Surrogate-model predictions

We ran estimated HSE on a B–Se defect pair ($\mathrm{B_{Ga}}$–$\mathrm{Se_{O}}$) in β-Ga$_{2}$O$_{3}$ (space group C2/m) and found that its pair binding energy for neutral pair from neutral constituents (isolated defects minus complex) is 0.78 eV.
We ran ML-estimated HSE on a Ga–Nb defect pair ($\mathrm{Ga_{O}}$–$\mathrm{Nb_{Al}}$) in sapphire (Al$_{2}$O$_{3}$) (remark: shallow levels aren't counted) and found that its trap level E$_{t}$ − E$_{v}$ (0/1−) is 5.42 eV.
When Hf diffusing interstitially in rhombohedral YOF (space group R-3m) (q = +2) is calculated with estimated r²SCAN, the migration barrier is 1.88 eV.
We ran ML-predicted HSE on a Se–K defect pair ($\mathrm{Se_{Si}}$–$\mathrm{K_{i}}$) in 4H-SiC (space group P6$_{3}$mc) (remark: shallow levels aren't counted) and found that its trap level E$_{t}$ − E$_{v}$ (1+/0) is 3.01 eV.
When a Li–Si defect pair ($\mathrm{Li_{Al}}$–$\mathrm{Si_{N}}$) in AlN is calculated with ML-predicted HSE (remark: shallow levels aren't counted), the trap level E$_{t}$ − E$_{v}$ (5+/4+) is 0.51 eV.
When Nb diffusing interstitially in tetragonal SnO (space group P4/nmm) (q = +2) is calculated with estimated r²SCAN, the migration barrier is 0.91 eV.
We ran surrogate HSE on N diffusing interstitially in cuprite Cu$_{2}$O (space group Pn-3m) (q = -1) and found that its migration barrier is 1.18 eV.
When an As–F defect pair ($\mathrm{As_{In}}$–$\mathrm{F_{i}}$) in InP is calculated with ML-HSE (remark: shallow levels aren't counted), the trap level E$_{t}$ − E$_{v}$ (0/1−) is 1.09 eV.
We ran estimated HSE on a C–Cu defect pair ($\mathrm{C_{i}}$–$\mathrm{Cu_{i}}$) in Si (remark: shallow levels aren't counted) and found that its trap level E$_{t}$ − E$_{v}$ (1+/0) is 0.45 eV.
We ran estimated r²SCAN on Co migration by the interstitial mechanism in HfO2 (space group Pca21) (polar orthorhombic, charge +2) and found that its migration barrier is 2.71 eV.
We ran estimated HSE on Cr diffusing interstitially in ZnO (q = +2) and found that its migration barrier is 0.95 eV.
We ran surrogate HSE on C on B's site next to interstitial Cu in BN (space group F-43m) and found that its pair binding energy for $\mathrm{C_{B}}^{•}$ + $\mathrm{Cu_{i}}$′ → ($\mathrm{C_{B}}$-$\mathrm{Cu_{i}}$)$^{×}$ (isolated defects minus complex) is 2.73 eV.
We ran estimated r²SCAN on Cr diffusing interstitially in ordered zinc-blende Si$_{0.5}$Ge$_{0.5}$ (space group F-43m) (q = +3) and found that its migration barrier is 1.28 eV.
We ran ML-HSE on P on N's site next to Y on Ga's site in wurtzite GaN (space group P63mc) (remark: shallow levels aren't counted) and found that its trap level E$_{t}$ − E$_{v}$ (4+/1+) is 0.13 eV.
We ran ML-predicted HSE on Te migration by the interstitial mechanism in Y2O3 (space group Ia-3) (bixbyite, charge -2) and found that its migration barrier is 1.58 eV.
We ran estimated HSE on an As–Ba defect pair ($\mathrm{As_{Si}}$–$\mathrm{Ba_{Si}}$) in quartz (SiO$_{2}$) (space group P3$_{2}$21) (remark: shallow levels aren't counted) and found that its trap level E$_{t}$ − E$_{v}$ (2+/1+) is 0.56 eV.